Estimates, from a fitted model

For each compound: ML-estimated Poisson's ratio; ML-estimated ΔH_f [eV atom⁻¹]; ML-estimated Young's modulus [GPa]; ML-estimated volume modulus [GPa]
Sc0.49Ta0.51Ru2 0.35 -0.29 200 238
HfZrAuN 0.29 -1.3 220 191
monoclinic LaH15C4S2 [P2_1/c] 0.31 -0.29 19 15.0
Se0.8Mg2.528Fe3.792W0.88 0.27 -0.17 140 115
Au3Ge4 0.37 -0.01 77 99
Mg2.99Y0.01Te1.81Bi0.19 0.29 -0.71 45 39.4
Hf3CuC 0.26 -0.56 210 156
AlN0.8As0.2 0.25 -1.3 230 161
Cs3O60 0.28 -0.09 15 8.7
Lu0.9Fe5.7Ni0.3Sn6 0.25 -0.16 150 108
Cu6Ge5 0.30 -0.02 120 107
Ho0.05Er0.95 0.24 -0.09 69 44.8
SrGeN2 0.31 -0.79 130 115
Gd3TaO7 0.27 -3.7 190 142
TiHf4CN3.68B0.32 0.22 -1.7 420 266
Cu0.96Ni0.04 0.34 0.00 140 143
BaH6C6N4 0.30 -0.14 24 17.6
monoclinic Co3MgB2 [C2/m] 0.24 -0.30 300 209
Ag0.2O0.8 0.28 0.10 37 23.5
Co0.982Mn0.018O2H2 0.26 -1.1 79 53
Ti3Sn0.33Ge0.67C2 0.20 -0.9 300 173
ScInS3 0.29 -1.4 60 46.4
Ni3GaB2 0.31 -0.31 220 202
In0.06Al5.94P 0.28 -0.14 100 80
CaNi1.8V0.2 0.30 -0.19 110 97
tetragonal Pd5Sn3 [I4/mcm] 0.37 -0.62 110 137
ZrC0.9306N0.0594 0.19 -1.1 410 226
GdBr3O9 0.29 -0.69 47 39.7
CaH8I2O4 0.32 -1.2 22 20.2
Hf3Si0.4Ge0.6C2 0.22 -1.0 300 189